Learned estimates of DFT results for possibly hypothetical materials

When rhombohedral Na2LiNpBr6 (space group R3) is calculated with ML-r²SCAN+rVV10, the ab-plane hole mass is 32 m0.

When trigonal NaAgCeCl6 (space group P-31c) is calculated with ML-r²SCAN+rVV10, the ab-plane hole mass is 10.5 m0.

We ran ML-r²SCAN on Ce2Cu2O2TeS (space group P4mm) and found that its ab-plane hole mass is 9.9 m0.

When tetragonal Ba2MnO4 (space group I4/mmm) is calculated with ML-r²SCAN+U, the ab-plane hole mass is 2.15 m0.

When rhombohedral RaIn2RhH8 (space group R3) is calculated with ML-r²SCAN, the ab-plane hole mass is 1.56 m0.

When Rb2BaO2 (space group I4/mmm) is calculated with ML-r²SCAN, the ab-plane hole mass is 1.96 m0.

When tetragonal K12Na4Sr7CaF32 (space group I4/mmm) is calculated with ML-r²SCAN, the ab-plane hole mass is 10.2 m0.

When tetragonal Li2La2O2TeSe (space group P4mm) is calculated with ML-r²SCAN, the ab-plane hole mass is 0.50 m0.

We ran ML-r²SCAN+U on tetragonal BiCo(AsS4)2 (space group I-4m2) and found that its ab-plane hole mass is 2.20 m0.

When rhombohedral MnTe3Br8 (space group R-3m) is calculated with ML-r²SCAN+rVV10, the ab-plane hole mass is 2.94 m0.

When Sn3TeS8 (space group R-3m) is calculated with ML-r²SCAN+rVV10, the ab-plane hole mass is 1.15 m0.

We ran ML-r²SCAN+U on MnSnF4 (space group I41md) and found that its ab-plane hole mass is 3.3 m0.

When hexagonal CN (space group P63/mmc) is calculated with ML-r²SCAN+rVV10, the ab-plane hole mass is 1.91 m0.

We ran ML-r²SCAN on NaCdF3 (space group R3c) and found that its ab-plane hole mass is 3.10 m0.

When rhombohedral Li3SrTcN3 (space group R-3) is calculated with ML-r²SCAN, the ab-plane hole mass is 3.2 m0.

When hexagonal LiCa2AgP2 (space group P-6m2) is calculated with ML-r²SCAN+rVV10, the ab-plane hole mass is 0.252 m0.

When BaBi2O(BO3)2 (space group P63/m) is calculated with ML-r²SCAN+rVV10, the ab-plane hole mass is 1.70 m0.

We ran ML-r²SCAN+rVV10 on rhombohedral ordered CaTe0.5Se0.5 (space group R3m) and found that its ab-plane hole mass is 1.66 m0.

When tetragonal Tl2SbAlSe4 (space group I-4) is calculated with ML-r²SCAN, the ab-plane hole mass is 0.80 m0.

We ran ML-r²SCAN on tetragonal SrLa2NiO5 (space group I4/mcm) and found that its ab-plane hole mass is 3.08 m0.

We ran ML-r²SCAN on rhombohedral KBaF6 (space group R-3m) and found that its ab-plane hole mass is 9.1 m0.

When rhombohedral CsNbO3 (space group R-3) is calculated with ML-r²SCAN, the ab-plane hole mass is 2.95 m0.

When tetragonal Mg2OSe (space group P4/mmm) is calculated with ML-r²SCAN, the ab-plane hole mass is 0.96 m0.

We ran ML-r²SCAN+rVV10 on Ba3YScS6 (space group R-3c) and found that its ab-plane hole mass is 2.51 m0.